Note: every value here is a machine-learned estimate of the named method's result; none was calculated or measured. Some random noise has been added.

Within the estimated hybrid DFT (HSE06) approximation, the association energy for neutral defects (> 0 is attractive) for substitutional Sc on the Si site adjacent to the N interstitial in zinc-blende Si0.5Ge0.5 (ordered arrangement of the alloy atoms) takes the value about 1.75 eV.
Here the total binding energy (neutral cluster relative to all its separate neutral parts, positive if bound) for the Sb2Ga2V complex in Ge (germanium) is given by estimated hybrid DFT (HSE06) as 4.30 eV.
Here the Eb (neutral defects, positive means attraction) for N on Si's site next to interstitial Hf in diamond cubic Si (Fd-3m) is given by estimated hybrid DFT (HSE06) as 2.5 eV.
We consider the Ni_i defect held at the dopant-decorated vacancy Zn4V in diamond cubic Si (Fd-3m) (remark: all defects neutral), for which the estimated hybrid DFT (HSE06) binding energy of the added interstitial is about 1.8 eV.
For reference, the estimated hybrid DFT (HSE06) sequential binding energy (energy with which the preformed neutral cluster holds one further neutral interstitial) for a dopant-vacancy complex of composition InV in Si with a single fluorine interstitial attached is about 2.7 eV.
In the estimated hybrid DFT (HSE06) description of the Pt–Bi complex (PtSi–BiGe) in zinc-blende Si0.5Ge0.5 (ordered alloy), the binding energy (positive if they attract) (between neutral defects) is 1.4 eV.
Estimated hybrid DFT (HSE06) puts the interstitial-to-cluster binding energy for a cluster of one Ga substituted next to a vacancy in diamond-cubic germanium (Fd-3m) with a single copper interstitial attached (remark: all defects neutral) at 3.0 eV.
The binding energy (positive if they attract) (between neutral defects) that estimated hybrid DFT (HSE06) assigns to the complex formed by antimony on a lattice site and the palladium interstitial in Si is 0.3 eV.
The full dissociation energy (cost of separating the cluster into a vacancy and individual dopants, all neutral) obtained with estimated hybrid DFT (HSE06) for a cluster of one Se and three Bi substituted next to a vacancy in Ge is 7.0 eV.
As for the vacancy-dopant cluster Te2V in diamond-cubic Ge (Fd-3m) after capturing a single lithium interstitial (remark: all defects neutral), the stepwise interstitial binding energy with estimated hybrid DFT (HSE06) comes out at 1.4 eV.
The entry for the Au(Si)-Y(Si) associate in diamond cubic elemental silicon (#227) records the estimated hybrid DFT (HSE06) binding energy (positive = bound) for neutral defects as 1.4 eV.
Using estimated hybrid DFT (HSE06), we find that the complex binding energy for neutral pair from neutral constituents (positive = bound) for Te on Ge's site next to interstitial O in diamond-cubic Ge (Fd-3m) is about 0.82 eV.
Our estimated hybrid DFT (HSE06) estimate of the neutral-interstitial binding energy for an interstitial titanium atom trapped by a monovacancy with one Ga substituted in its first shell in diamond-cubic Ge (Fd-3m) is 3.2 eV.
Result for the In-N pair (In_Si–N_i) in diamond cubic silicon, estimated hybrid DFT (HSE06) level, complex binding energy (> 0 is attractive) for neutral pair from neutral constituents: about 1.0 eV.
The total cluster binding energy that estimated hybrid DFT (HSE06) assigns to a single TeSiV defect in α-Ge (remark: all defects neutral) is about 2.6 eV.
For the incremental interstitial binding energy for the Ta_i defect added to a monovacancy with two Al substituted in its first shell in diamond-cubic Ge (Fd-3m) (remark: all defects neutral), the estimated hybrid DFT (HSE06) value is 2.4 eV.
Turning to a pair made of an interstitial Au atom and an interstitial W atom (Au_{i}–W_{i}) in zincblende SiGe (ordered alloy structure), the estimated hybrid DFT (HSE06) association energy (positive if bound) for neutral pair from neutral constituents amounts to 0.6 eV.
